Pt (platinum) [Fm-3m], dilute Ga dopant by ML-DFT-r2SCAN => heat of solution from its element -1.84 eV
H3 Na2 O4 Se1 V1 [P2_1/m] by ML-DFT-HSE06 => electronic permittivity 2.99
H2 I1 Nd1 [P-3m1], H vacancy by an ML model of the study of a defect (r2SCAN+rVV10, against HSE06's band edges) (remark: further charges may be stable) => defect's formation energy in mid-gap, under the growth that favours it 0.04 eV
Al3 Fe5 [Cmmm], neutral Fe vacancy, in the iron-rich limit by ML-DFT-r2SCAN => formation energy 0.90 eV
SnZr3N4 [Pm-3m], (110) surface by ML-r2SCAN+rVV10 => work function 3.03 eV
(01-12)-oriented B22 P3 Se4 surface [P-3m1] by ML-DFT-r2SCAN => surface energy 1.73 J/m²
Cs1 Hg1 Lu1 Se3 [Cmcm] by ML-DFT-HSE06 => predicted band gap 2.25 eV
In2 Se1 Sr2 Te1 [Ccce] by ML-r2SCAN+rVV10 => bulk modulus 36.2 GPa
Ag2 Ca3 Ga4 [C2/m] by ML-DFT-r2SCAN => predicted band gap 0.00 eV
Ce1 Ni4 P3 [P4/mmm] by ML-DFT-r2SCAN => formation energy -0.85 eV per atom
Al3 Hf1 Zr4 [P4/mmm] by ML-DFT-r2SCAN => bulk modulus 108 GPa
(111)-oriented Al1 Fe2 Pd1 surface [F-43m] by ML-r2SCAN+rVV10 => surface energy 2.37 J/m²
Ga2 Mn1 Si1 [Cmcm] by ML-r2SCAN, quasi-harmonic to first order => mean linear thermal expansion at 300 K by r2SCAN 16.1 10⁻⁶/K
Ge1 Hf2 Si1 [Amm2] by ML-DFT-HSE06 => predicted band gap 0.00 eV
Be1 Mg1 O3 Zn1 [P6_1] by ML-r2SCANh => electronic permittivity 3.10
Cu7As3PtW2 [C2] by ML-PBEsol with spin–orbit coupling => resistivity at 300 K 52 μΩ cm